Surrogate-model predictions for materials that may not exist (not simulated directly)

compound	symmetry	functional	bulk modulus B_0 [GPa]
Al2PBr3	I-42d	ML-r2SCAN meta-GGA	20.8
In3Hg9AsP2S9	P21	ML-r2SCAN+rVV10	53
ZnInAl2As3Se	Cmc2_1	ML-r2SCAN+rVV10	68
ErCuPb	P6_3mc	ML-r2SCAN meta-GGA	81
AgLuSe4	P2/m	ML-r2SCAN meta-GGA	38.6
CuFrF6	R-3	ML-r2SCAN+rVV10	23.3
TlBiSe2	Fd-3m	ML-r2SCAN meta-GGA	44.2
Hf2Si2N	P6_3/mmc	ML-r2SCAN meta-GGA	162